Estimates for ideal, clean interfaces

crystal & functional & work of separation [J/m²] \\
\hline
film of rhombohedral calcium uranate (01$\bar{1}$2) on rhombohedral antimony telluride (0001) & ML-r²SCAN+rVV10 & 0.24 \\